formula & space group & functional & ε$_s$ \\
\hline
Y7ScMn2S3O24 & I-42m & ML-PBE0 & 15 \\
K$_2$C$_6$O$_4$Cl$_2$·2H$_2$O & P2$_1$/c, no. 14 & ML-r2SCAN and r2SCAN+rVV10 & 5.6 \\